Estimated by a model fitted to DFT

crystal & method & work of separation [J/m²] \\
\hline
LaRh(010)/NbRh$_{3}$(111) & estimated r2SCAN+rVV10 & 2.91 \\
WSi$_{2}$(110)/VB(001) & estimated r2SCAN+rVV10 & 4.86 \\